Values estimated by a neural network for materials that may not exist

[an ML model of the study of a defect (r2SCAN+rVV10, against HSE06's band edges)] InGa7Sb8 (F-43m), Al(i) defect (remark: further charges may be stable): defect's formation energy in mid-gap, under the growth that favours it = 2.30 eV
[ML-r2SCAN with HSE06 band edges] MgZn2Se3 (Cc), Li on Mg's site, in the growth that favours it most (remark: further charges may be stable): formation energy with Fermi level in mid gap = 0.02 eV
[ML-r2SCAN with HSE06 band edges] aluminium tetraoxycarbide (Cmc2_1), C(i) defect, at the defect's most favorable μ limit (remark: further charges may be stable): formation energy with Fermi level in mid gap = 4.40 eV
[ML-r2SCAN with HSE06 band edges] Ca3GaAs3 (Pnma), Ca on Ga's site, in the growth that favours it most (remark: further charges may be stable): formation energy with Fermi level in mid gap = 0.73 eV